Estimates, from a fitted model

ML-estimated volume per atom V₀ [Å³]:
Ba5Nb4Cd2O2: 26.7
RbAu0.97Hg0.03Cl3: 29.4
Ce0.95Sm0.05Ni1.72As2: 17.12
PrTa2CoTe5: 25.4
PGe3O4F3: 16.38
Ag4H2NbN6O13: 12.90
LiSrBe2B2O6F: 9.93
ZrAg2O3: 14.06
HoBi3: 29.2
PrNi3C: 13.21
Zr2SeB: 17.27
Cs3FeF7: 20.3
ZrAsSe: 20.0
PtI2 (platinous iodide): 32.3
Gd3Ni4Ge6: 16.85
Eu2Sb2O7: 13.45
Yb2B4Ga2Bi2Se15: 24.1
ZnGe4Au2N4: 15.80
Ba0.59Cs0.41Lu2Se3: 27.3
La3MgBi5: 30.5
Nb0.1Ta0.9: 18.00
Er0.75CsMnFe0.25PO4F: 15.42
CsBaLiV2O7: 16.62
Dy2InSn2: 25.6